Approximate values from a learned model for known or invented materials

We ran ML-r2SCAN+rVV10 with HSE06 band edges on an AgAlO$_2$(10$\bar{1}$0)/MoSe$_2$(0001) stack and found that its valence band offset of the film with respect to the substrate is -1.20 eV.